# Machine-learning estimates for possibly hypothetical materials (not first-principles results)

When a (101) slab of NaTi₂N₃ (space group I4/mmm) is calculated with ML-r2SCAN, the ionization potential is 4.15 eV. When a (0001) slab of HfSnO₃ (space group R-3) is calculated with ML-r2SCAN+rVV10, the ionization potential is 5.31 eV.